Q: What does ML-r2SCAN give for GeTe2 [#108]?
A: The mean linear thermal expansion at 300 K is 16 ppm/K.

Q: What does ML-HSE06 + spin-orbit coupling give for the junction between AlAsP (12.5% P) and InGaAs (43.75% In), strained to InP (001) (remark: this method failed a lab check)?
A: The electron barrier from the first layer into the second is -0.5 eV.